compound	space group	case	functional	result
InFeSc2S4	No. 121	temperature: 300 K	ML-r²SCAN	isotopically pure lattice thermal conductivity 2.1 W/m·K
Zr7RuO16	Cmmm	temperature: 300	ML-r²SCAN	Tr(κL)/3 of the isotopically pure material at 300 K (BTE, r2SCAN functional) 11 W/m·K
Cr5Sr6O15	No. 155	temperature: 300 K	ML-r2SCAN+U	isotopically pure lattice thermal conductivity 1.8 W/m·K
AlMg2LiTe4	No. 82	temperature: 300	ML-r²SCAN	Tr(κL)/3 of the isotopically pure material at 300 K (BTE, r2SCAN functional) 8 W/m·K
ScY5N6	No. 12	-	ML-r²SCAN	Tr(κL)/3 of the isotopically pure material at 300 K (BTE, r2SCAN functional) 8 W/m·K
Cd2VAsO7	No. 15	temperature: 300 K	ML-r²SCAN	isotopically pure lattice thermal conductivity 1.8 W/m·K
Re2AgRbO8	No. 12	temperature: 300 K	ML-r²SCAN	isotopically pure lattice thermal conductivity 0.6 W/m·K
Tl2In4GeSe8	P21	temperature: 300	ML-r²SCAN	Tr(κL)/3 of the isotopically pure material at 300 K (BTE, r2SCAN functional) 0.3 W/m·K
RhGaSe3	P4/nbm	at 300 K	ML-r2SCAN+rVV10	isotopically pure lattice thermal conductivity 13 W/m·K
CdCu2GeSe2S2	No. 42	temperature: 300 K	ML-r²SCAN	isotopically pure lattice thermal conductivity 4 W/m·K
FeSrSi2O6	No. 25	temperature: 300 K	ML-r2SCAN+U	isotopically pure lattice thermal conductivity 2.9 W/m·K
BaLiSb	No. 62	temperature: 300 K	ML-r2SCAN+rVV10	isotopically pure lattice thermal conductivity 2.4 W/m·K
BiLaS3	No. 11	temperature: 300 K	ML-r2SCAN+rVV10	isotopically pure lattice thermal conductivity 1.9 W/m·K
Mo2Zn3O9	No. 2	temperature: 300 K	ML-r²SCAN	isotopically pure lattice thermal conductivity 1.1 W/m·K
Sc2Mg2Se5	No. 12	temperature: 300 K	ML-r2SCAN+rVV10	isotopically pure lattice thermal conductivity 3 W/m·K
PtSrF6	No. 166	temperature: 300 K	ML-r²SCAN	isotopically pure lattice thermal conductivity 1.5 W/m·K
NiZnNa2O4	No. 91	temperature: 300 K	ML-r²SCAN	isotopically pure lattice thermal conductivity 9 W/m·K
Sn3Mg4Te2O14	No. 167	temperature: 300 K	ML-r²SCAN	isotopically pure lattice thermal conductivity 6 W/m·K
MoLiSiO4	No. 62	temperature: 300 K	ML-r2SCAN+U	isotopically pure lattice thermal conductivity 6 W/m·K
TbP5	No. 11	temperature: 300 K	ML-r²SCAN	isotopically pure lattice thermal conductivity 8 W/m·K
Ga2CdS4	No. 227	-	ML-r2SCAN+rVV10	Tr(κL)/3 of the isotopically pure material at 300 K (BTE, r2SCAN functional) 4 W/m·K
V3CaRbBr15	No. 62	temperature: 300 K	ML-r2SCAN+rVV10	isotopically pure lattice thermal conductivity 0.3 W/m·K
Be3MgSe4	No. 215	-	ML-r2SCAN+rVV10	Tr(κL)/3 of the isotopically pure material at 300 K (BTE, r2SCAN functional) 33 W/m·K
YBi2TaO7	Imma	-	ML-r²SCAN	Tr(κL)/3 of the isotopically pure material at 300 K (BTE, r2SCAN functional) 1.5 W/m·K
Sr3Se2S	No. 15	temperature: 300 K	ML-r2SCAN+rVV10	isotopically pure lattice thermal conductivity 7 W/m·K
LiGaCr4O8	F-43m	at 300 K	ML-r2SCAN+U	isotopically pure lattice thermal conductivity 45 W/m·K
Ni3Ta2Se8	No. 55	-	ML-r2SCAN+rVV10	Tr(κL)/3 of the isotopically pure material at 300 K (BTE, r2SCAN functional) 10 W/m·K
ZrCu2K2S4	No. 1	temperature: 300 K	ML-r2SCAN+rVV10	isotopically pure lattice thermal conductivity 0.8 W/m·K
Ti2ON2	No. 4	temperature: 300 K	ML-r²SCAN	isotopically pure lattice thermal conductivity 9 W/m·K
GaAgBa2O4	No. 2	temperature: 300 K	ML-r²SCAN	isotopically pure lattice thermal conductivity 1.3 W/m·K
In2FeS4	No. 82	temperature: 300 K	ML-r²SCAN	isotopically pure lattice thermal conductivity 6 W/m·K
ordered PtGe0.5Si0.5Te	No. 4	temperature: 300	ML-r2SCAN+rVV10	Tr(κL)/3 of the isotopically pure material at 300 K (BTE, r2SCAN functional) 16 W/m·K